ML-r2SCAN meta-GGA gives BiCu5Y2 (space group Amm2) a TD of 253 K.